Estimated by a model fitted to DFT

| Crystal | Method | Interfacial work of separation [J/m2] |
|---|---|---|
| P4/mmm CuAu(101) on I-4 Ti3Ge(110) | estimated r2SCAN+rVV10 | 2.9 |
| P4/mmm FeNi(101) on P63/mmc Dy(0001) | estimated r2SCAN+rVV10 | 3.39 |